Estimates for ideal, clean interfaces

When SrAs(10-10) (P-62m) on a lithium zinc nitride (110) (F-43m) substrate is calculated with estimated r2SCAN+rVV10, the W_sep is 1.22 J m-2.

We ran estimated r2SCAN+rVV10 on ytterbium disilicide (10-11) (P6/mmm) on a niobium arsenide (101) (I4_1md) substrate and found that its W_sep is 2.22 J m-2.

When Fm-3m DyH2(110) on P42/mnm GeO2(100) is calculated with estimated r2SCAN+rVV10 (remark: this method failed a lab check: work of separation), the W_sep is 2.02 J m-2.

We ran estimated r2SCAN+rVV10 on cobalt disilicide (110) (Fm-3m) on an Ag2BaS2(0001) (P-3m1) substrate (remark: this method failed a lab check: work of separation) and found that its W_sep is 1.16 J m-2.

When Pm-3m LaZn(111) on P6422 TaSi2(0001) is calculated with estimated r2SCAN+rVV10, the W_sep is 2.69 J m-2.

When YCu5(10-10) (P6/mmm) on a samarium(0001) (P6_3/mmc) substrate is calculated with estimated r2SCAN+rVV10, the W_sep is 2.64 J m-2.

We ran estimated r2SCAN+rVV10 on palladium diarsenide (100) (Pa-3) on a vanadium nitride (100) (Fm-3m) substrate and found that its W_sep is 1.69 J m-2.

We ran estimated r2SCAN+rVV10 on SmRh(111) (Pm-3m) on a NbRuSb(110) (F-43m) substrate (remark: this method failed a lab check: work of separation) and found that its W_sep is 3.07 J m-2.